Calculated results with some random noise added

The N-La pair (N(O)–La(Zr)) in ordered Hf₀.₅Zr₀.₅O₂ [Pc, no. 7] (atomically ordered alloy) was studied in approximate DFT-HSE06, where its complex binding energy for (La(Zr)-N(O))′′ formed from La(Zr)′ + N(O)′ (energy cost of separating the pair) equals -0.3 eV. Within approximate DFT-HSE06, the vacancy-Li pair (v(Mg)–Li(Mg)) in MgO (magnesium monoxide) [Fm3̄m, no. 225] is found to have a (0/-) charge transition level below the CBM of 5.12 eV. Within approximate DFT-r2SCAN, Zn migration by the vacancy mechanism in In2O3 [Ia-3] (bixbyite, on In's site, paired with a vacancy of In, charge -4) (remark: The guest and the vacancy have formal charges of one sign, so they may repel, and be kept together only by the definition) is found to have a migration barrier in all three dimensions of 1.92 eV. Migration of the H interstitial in 4H-carborundum (singly negative) was studied in approximate DFT-r2SCAN, where its barrier to migration along the (0 0 1) plane equals 2.88 eV. Within approximate DFT-HSE06, the Y-Sc pair (Y(Hf)–Sc(Hf)) in ferroelectric orthorhombic hafnium dioxide (remark: the host may rearrange around Sc_Hf–Y_Hf(0)) is found to have a complex binding energy for neutral pair from neutral constituents (energy cost of separating the pair) of 0.4 eV. Ca on Ga's site next to Fe on Ga's site in wurtzite GaN [P63mc] was studied in approximate DFT-HSE06, where its (0/-) charge transition level below the CBM equals 2.87 eV. Within approximate DFT-HSE06, the vacancy-P pair (v(C)–P(C)) in C (carbon) [Fd3̄m, no. 227] is found to have a complex binding energy for neutral pair from neutral constituents (energy cost of separating the pair) of 8.16 eV. Al on Si's site next to interstitial Li in alpha-quartz SiO2 [P3221] was studied in approximate DFT-HSE06, where its complex binding energy for (Al(Si)-Liᵢ)• formed from Al(Si)× + Liᵢ• (energy cost of separating the pair) equals 0.14 eV. Within approximate DFT-HSE06, the vacancy-Hf pair (v(O)–Hf(Ge)) in quartz-type germanium oxide is found to have a complex binding energy for (Hf(Ge)-v(O))•• formed from Hf(Ge)× + v(O)•• (energy cost of separating the pair) of 0.78 eV. The F-C pair (Fᵢ–Cᵢ) in elemental silicon-I was studied in approximate DFT-HSE06, where its complex binding energy for (Cᵢ-Fᵢ)× formed from Cᵢ′ + Fᵢ• (energy cost of separating the pair) equals 2.04 eV. The Be-B pair (Be(Al)–B(Al)) in 2H-aluminium nitride was studied in approximate DFT-HSE06, where its (0/-) charge transition level above the VBM equals 1.89 eV. Within approximate DFT-HSE06, Co migration by the interstitial mechanism in LaAlO3 [R-3c] (rhombohedral, charge 0, unpaired electrons: 1) is found to have a migration barrier in all three dimensions of 1.49 eV.